Surrogate-model predictions

Crystal & Method & Remark & Work of separation W_sep [J/m2] \\
\hline
cubic TbHg(100)/cubic Cu(110) junction & ML-predicted r2SCAN+rVV10 & - & 3.1 \\
cubic Cu(110)/orthorhombic Ir₂Si(100) junction & ML-predicted r2SCAN+rVV10 & - & 4.3 \\
Au(001)/B-terminated ScB₂(0001) & ML-predicted r2SCAN+rVV10 & this method has passed no lab check, and failed one on pairs that react & 3.1 \\
R-3m PdCoO2(0001) on R-3c IrF3(10-14) & ML-predicted r2SCAN+rVV10 & this method failed a lab check: work of separation & 3.1 \\
monoclinic BiO₂(100)/tetragonal SrCu₂O₂(100) junction & ML-predicted r2SCAN+rVV10 & - & 1.2 \\
tetragonal AgInSe₂(101)/orthorhombic Ag₂GeS₃(110) junction & ML-predicted r2SCAN+rVV10 & - & 0.4 \\
cubic VH₂(111)/hexagonal Ru(10-11) junction & ML-predicted r2SCAN+rVV10 & - & 4.3 \\
Im-3m Ta(111) on P3221 SiO2(10-10) & ML-predicted r2SCAN+rVV10 & this method failed a lab check: work of separation & 3.1 \\